Approximate values from a learned model for materials that may not exist:

Crystal, Symmetry, System, Functional, Remark, Result
Y28Ni4Pd6Ru3, Pm, -, ML-DFT-r2SCAN, -, heat of formation -0.4 eV atom⁻¹
stack of two TiTaCl monolayers, -, -, ML-r²SCAN+rVV10, this method failed a lab check, ideal work of separation 0.35 J m⁻²
face-centered cubic platinum, -, isolated Ge solute atom, ML-DFT-r2SCAN, -, ΔH_sol (elemental solute reference) -0.7 eV
rhombohedral Dy1 F6 Ga1, R-3m, -, ML-DFT-r2SCAN, -, effective hole mass 2.6 m0
orthorhombic F9 Ga1 Mo2, Cmcm, (001) facet, ML-r²SCAN+U, -, specific surface energy 0.9 J m⁻²
orthorhombic B1 N1 O2 Zr1, Pnma, -, ML-DFT-r2SCAN, -, me* 1.2 m0
amorphous (SiO2)0.639(B2O3)0.19(P2O5)0.17, -, -, ML-r²SCAN with HSE06's shift, a learned potential made the glass; this method failed a lab check, estimated E_Tauc 7.8 eV
rhombohedral B7 P7 Si2, R3m, Vac_Si, ML-DD-RSH-CAM, further charges may be stable, (−1/0) level relative to the valence band maximum 0.8 eV
K3Ba2SrPr3W3O18, P3m1, -, ML-DFT-r2SCAN, -, ε∞ 4.0
orthorhombic Cr1 O4 Se1, Cmcm, -, ML-r²SCAN+U, -, me* 1.5 m0
Mn3Ir/ZrO2 gate stack, -, -, ML-DFT-r2SCAN, a learned potential made the glass; this method failed a lab check, eWF 4.4 eV
trigonal Co1 H8 Mg2 Na1, P-3m1, -, ML-DFT-r2SCAN, -, heat of formation -0.3 eV atom⁻¹
tetragonal Si4 Te4 Ti1 V3, P4/ncc, -, ML-r²SCAN+rVV10, -, estimated band-gap energy 0.0 eV
CaF2(110) covered by Cu2CdGeTe4(001), -, -, ML-r²SCAN+rVV10, this method failed a lab check, work of separation W_sep 0.3 J m⁻²
cubic Cr (chromium), Im-3m, isolated Rh solute atom, ML-DFT-r2SCAN, -, ΔH_sol (elemental solute reference) 0.2 eV
amorphous (Ta2O5)0.481(SrO)0.385(HfO2)0.133, -, -, ML-r²SCAN+rVV10, a learned potential made the glass, Young's modulus E 81 GPa